Learned estimates of DFT results

Ce(111) coating on α-cristobalite-type SiO2(101) by ML-r²SCAN+rVV10 (remark: this method failed a lab check) → work of separation 0.48 J/m²
Ag(111) coating on TiO2-terminated SrTiO3(001) by ML-r²SCAN+rVV10 with HSE06 band edges → electron barrier 0.27 eV